Room-temperature ML-estimated Debye temperature θ_D of EuTiBi2Pt2: 170 kelvins
Room-temperature ML-estimated formation enthalpy of CNa$_2$S$_3$: -0.75 eV/atom
Room-temperature ML-estimated band gap of K$_6$Te$_4$Zn: 2.6 eV
Room-temperature ML-estimated band gap of CuLiS$_3$Sn: 2.0 eV
Room-temperature ML-estimated band gap of Cu$_{0.14}$Sb$_{1.86}$S$_3$: 1.0 eV
Room-temperature ML-estimated lattice constant c of NaO$_9$W$_3$ (#193): 7.20 angstroms
Room-temperature ML-estimated Debye temperature θ_D of Mg2Mn2S2OF2: 423 kelvins
Room-temperature ML-estimated bulk modulus of Cu$_{0.64}$Fe$_{0.36}$O: 214 GPa